Please note that all values here are machine-learned estimates of the indicated method's results, not actual calculations or measurements. Some random noise has been added.

Going by estimated r2SCAN+rVV10, the relaxed separation energy per unit area for the Mg(0001)-on-W-ended WC(0001) (tungsten carbide structure) interface carrying S at an areal density of 9.1 nm^-2 (remark: this method has passed no lab check, and failed one on pairs that react) should be about 0.8 J/m2.
System: NiGe(210) (MnP structure) covered first with N at a dose of 5.0e14 cm^-2 and then with TiN(001) (remark: this method has passed no lab check, and failed one on pairs that react); functional: estimated r2SCAN+rVV10; interfacial work of separation (both surfaces relaxed, impurity retained by the one that binds it more strongly): about 2.0 J/m2.
Based on estimated r2SCAN+rVV10, the relaxed work of separation (cost per unit area of detaching the film, with the impurity on the more favourable face) for Cu(111) on ZrO2(-111) (baddeleyite structure) with 11.3 B atoms per square nanometre between them (remark: this method failed a lab check: a work of adhesion's change between two substrates) is estimated at about 1.3 J/m².
In the estimated r2SCAN+rVV10 description of Au(111) deposited over an amount of S equivalent to 1.00 ML on V-ended SrVO3(001) (cubic perovskite structure) (remark: this method has passed no lab check, and failed one on pairs that react), the relaxed film-substrate work of separation is 0.9 J/m2.
Property: relaxed separation work (lower of the values for leaving the impurity on the film or on the substrate); system: Rh(001)/B-ended NbB2(0001) (aluminium diboride structure) with Mg at an areal density of 10.3 nm^-2 between film and substrate (remark: this method has passed no lab check, and failed one on pairs that react); estimated r2SCAN+rVV10 value: 3.5 J/m².
At the estimated r2SCAN+rVV10 level, the relaxed work of separation (impurity left on the energetically preferred surface) for an overlayer of RuAl(110) on W-ended WC(0001) (tungsten carbide structure) with C impurities at 4.8e14 cm⁻² at the buried interface (remark: this method has passed no lab check, and failed one on pairs that react) is 4.67 J/m².
Estimated r2SCAN+rVV10 | the Ag(111)/baddeleyite-type HfO2(001) interface after the addition of O at a dose of 6.3e14 cm^-2 (remark: this method failed a lab check: a work of adhesion's change between two substrates) | relaxed work of separation | about 1.5 J/m²
For the relaxed interfacial work of separation of the Ag(111)/rutile-type OsO2(101) interface with a sheet density of 1.3e15 H atoms per cm² (remark: this method has passed no lab check, and failed one on pairs that react), estimated r2SCAN+rVV10 yields about 0.78 J/m².
Turning to the K(110)-on-TaN-ended tungsten carbide-type TaN(10-11) interface carrying S at an areal density of 10.5 nm^-2 (remark: not checked against measurements), the estimated r2SCAN relaxed separation work (lower of the values for leaving the impurity on the film or on the substrate) amounts to 0.8 J/m2.
Note on Os(0001) bonded to C-ended WC(0001) (tungsten carbide structure) with 5.7e14 atoms/cm² of F in between (remark: this method has passed no lab check, and failed one on pairs that react): relaxed work of adhesion with estimated r2SCAN+rVV10 is about 0.8 J/m2.
For TiN(001)/CuAl2-type Ni2B(101) with 8.8e14 Si atoms per square centimetre between film and substrate (remark: not checked against measurements), the estimated r2SCAN work of separation (relaxed separated slabs minus the joined interface, per unit area, with the impurity on its preferred side) is 0.29 J/m².
For the work of separation (relaxed separated slabs minus the joined interface, per unit area, with the impurity on its preferred side) of Sc(0001) deposited over 1.12 ML of O on TiSi-ended Mn5Si3-type Ti5Si3(0001) (remark: not checked against measurements), estimated r2SCAN yields 1.8 J/m².
